Estimates, from a fitted model

# ML-estimated band gap [electron volts]; ML-estimated bulk modulus [gigapascals]; ML-estimated heat of formation [eV/atom]; ML-estimated average atomic volume [Å³/atom]
CrNd2Cl2O11 3.29, 47, -1.61, 14.45
CsCo2O2 1.65, 46, -1.26, 18.06
Tb0.1Sm0.9Y2ClO4 5.15, 100, -3.72, 16.45
Ir0.72La0.18Sb0.84Se 0.73, 110, -0.68, 21.9
LaCoSe3 0.39, 67, -1.28, 21.8
CsHgS3Yb (Cmcm, #63) 2.43, 31, -1.44, 27.6
K2Mg3Se4 (C2/c, #15) 3.57, 29, -1.50, 27.4
C2/c Na3AlAs2 1.38, 29, -0.62, 24.1
NaInS0.9O1.1 2.98, 65, -1.52, 16.82
KSr0.95Ba0.05CO3F 6.38, 49, -2.64, 16.10
Pd2.7Zn0.3Bi3O10.5 1.21, 110, -0.88, 12.98
Si0.69Sn0.31 0.79, 76, 0.05, 23.8
Li8Ce2N18O53 3.70, 21, -0.87, 12.03
Zr3Pt2(PbO3)5 2.03, 130, -1.96, 13.68
Ge3SbO4F3 4.12, 15, -1.93, 16.91
Mn3Ga2Ge3O12 3.54, 170, -2.12, 10.82
Sr3Nb2CdO9 3.76, 140, -2.97, 13.60
Ca3.99Eu0.01Al14O25 (Pmma, #51) 6.77, 120, -3.49, 12.20
ScTlO0.8Te1.2 (R-3m, #166) 0.95, 49, -1.66, 23.6
Ba0.9Sr0.1HgS2 (Pmc2_1, #26) 1.93, 41, -1.34, 27.5
CdICl 4.20, 20, -1.00, 30.4
SrHf0.4Ti0.6O3 3.37, 160, -3.55, 12.63
HfNF 3.33, 180, -2.82, 12.24
Ca2Ho2O5 5.63, 120, -3.64, 14.24